Source of all values: a machine-learned model estimating the named method's output, not calculations or measurements. Some random noise has been added.

For the neutral binding energy (referenced to the two isolated neutral defects, positive if pairing is favoured) for the Pt-on-Si substitution directly beside Ta at an interstitial site in SiGe, ordered as zinc blende (the real alloy is random), the estimated HSE06 value is 2.0 eV.
Estimated r2SCAN | the Hf(0001)/baddeleyite-type HfO2(111) interface with 1.1e15 atoms/cm² of H (remark: not checked against measurements) | work of separation (relaxed, with the impurity staying on whichever surface gives the lower energy) | about 1.0 J/m2
According to estimated HSE06, the association energy (energy released on pairing, with all species neutral) for an extra Na atom on the monolayer and an extra Na atom on the monolayer on neighbouring sites in monolayer MoS2 equals about 1.5 eV.
The table lists the estimated HSE06 pair binding strength (energy by which the neutral pair lies below its separate neutral constituents) for the nearest-neighbour configuration of the S interstitial and one S atom in an interstitial position in Ge as 0.60 eV.
For the vacancy-centred C2ZnV cluster in silicon, the vacancy-dopant cluster binding energy (amount by which the neutral cluster lies below all its isolated neutral parts) expected from estimated HSE06 is 2.8 eV.
The defect binding energy (pair and separate parts all uncharged, positive means bound) for the 1NN complex of vanadium at an interstitial site with F substituting for Ge in germanium, according to estimated HSE06, is about 2.2 eV.
Checked the estimated r2SCAN+rVV10 relaxed work of adhesion for an overlayer of Ir(111) on Ti-ended 211 MAX-type Ti2AlN(0001) with H at 0.78 monolayer coverage at the buried interface (remark: this method has passed no lab check, and failed one on pairs that react) and got 2.8 J/m².
The short answer is that the estimated r2SCAN+rVV10 relaxed adhesion energy (work per area to split the interface, minimized over which surface keeps the impurity) for a layer of Al(001) on a substrate of C49-type TiSi2(001) with 1/4 ML of Zr sandwiched between them (remark: this method has passed no lab check, and failed one on pairs that react) is 2.91 J/m².
Turning to one Li atom in place of a host Ge atom and substitutional Hf in adjacent positions in the Ge (Fd-3m) lattice, the estimated HSE06 neutral binding energy (referenced to the two isolated neutral defects, positive if pairing is favoured) amounts to 2.23 eV.
[estimated r2SCAN] The solute segregation energy (energy with the dopant at its preferred interface site less that with it in the semiconductor) for substitutional Al at an interface site in the Er (hcp)/Si(001) stack (remark: an idealized interface) is about -1.2 eV.
Density functional theory with estimated r2SCAN puts the dopant segregation energy for Fe at an interstitial site at the Si(110) face beneath a layer of La2Ni3 (relaxed from COD 1540869) (remark: an idealized interface) at -1.7 eV.
The estimated r2SCAN best-site segregation energy (interface minus semiconductor interior) for Sb at a site normally held by Si at the interface of SiGe(110) with an overlayer of ScSi (CrB type) (remark: an idealized interface) is -1.6 eV.
Q: What is the estimated r2SCAN segregation energy (dopant energy at the best interface site minus that inside the semiconductor) for a single Hf interstitial at the interface that Si(111) forms with ScPt3 (relaxed from COD 1523300) (remark: an idealized interface)? A: -2.32 eV.
We consider the Sc_i defect at an interface site in the Mo/Ge(111) stack (remark: an idealized interface), for which the estimated r2SCAN best-site segregation energy is -2.9 eV.
Q: What is the estimated r2SCAN segregation energy (minimum dopant energy over interface sites minus its energy within the semiconductor) for Si substituting for Ge at the Ge(001) face beneath a layer of amorphous Lu0.8Nb0.2O1.7 (remark: an idealized interface; a learned potential made the glass)? A: -1.9 eV.
The estimated HSE06 number for the neutral binding energy (referenced to the two isolated neutral defects, positive if pairing is favoured) of W on the Si sublattice with C occupying one Si site as its nearest neighbour in SiGe, ordered as zinc blende (the real alloy is random) is 0.5 eV.
